Estimates, from a fitted model

Columns: ML-estimated band gap energy [eV]; ML-estimated formation enthalpy [eV per atom]; ML-estimated melting point [K]; ML-estimated polycrystalline shear modulus [GPa]; ML-estimated compression modulus [gigapascals]
V3Cl7.52Br0.48 | 2.0, -1.51, 822, 11, 18
Dy2O2.95S0.05 | 4.9, -3.88, 2555, 65, 150
Cs2BaSe2S6 | 2.4, -0.97, 754, 8, 16
BaLu2Ti3O10 | 3.3, -3.52, 1961, 78, 140
TiIr0.8Ni0.2Sb (#216) | 1.4, -0.80, 1757, 63, 150
NbCu3Se3.9O0.1 | 2.2, -0.58, 1330, 22, 37
Cs3Nb9(SeO8)4 | 3.4, -2.31, 1286, 35, 64
K3Pr3P4S16 | 3.1, -1.31, 1156, 15, 27
Ce4Se3N2 (#15) | 1.5, -2.11, 2025, 37, 73
Cu2ZnSn0.63Ge0.37S4 | 1.7, -0.58, 1272, 31, 75
Be2.7Cd0.3Sb2 | 0.53, -0.02, 1273, 32, 63
Ba9Ca4Br12O7 | 4.9, -2.82, 1277, 16, 35
PrMg4Cu3O12 | 1.1, -1.97, 1494, 78, 140
Li0.75Na0.25ZnPS4 | 3.2, -0.82, 973, 15, 31
Eu0.96Fe0.04H2 | 1.8, -0.68, 1088, 26, 39
CdS0.23Te0.77 | 1.5, -0.55, 1319, 15, 46
RhPbO4 | 1.0, -0.92, 1339, 61, 190
RbDyCdSe3 | 2.5, -1.53, 1369, 16, 28
Sr4Ca2ScTa5O20 | 4.5, -3.36, 2013, 72, 130
Ba0.85Ni0.15ZrO3 | 3.8, -3.52, 2551, 90, 150
NaCoMo3O8 | 1.2, -1.97, 1395, 60, 140
Rb0.24Bi3.76PdSe4O12 | 2.2, -1.04, 973, 20, 46
AgGaGe2S1.85O0.15Se4 | 2.4, -0.49, 921, 16, 32
Rb1.2Tl1.8AgTe2 | 0.9, -0.53, 818, 10, 21
B0.09In0.91N | 1.2, -0.13, 1585, 65, 140
Ga(BrO3)3 | 4.8, -0.33, 563, 18, 26
Si0.02C0.98O2 | 8.9, -1.45, 259, 5.1, 9
Al0.46Ga0.54P | 2.4, -0.64, 1855, 51, 90
Cs2AgScI6 (#225) | 2.7, -1.40, 922, 8, 17
Al6Te10Ge | 1.6, -0.58, 1116, 14, 27
Na2Mg(TeO3)2 | 4.2, -1.81, 1053, 27, 46
Y1.36Gd0.64O3 | 5.4, -3.89, 2532, 64, 140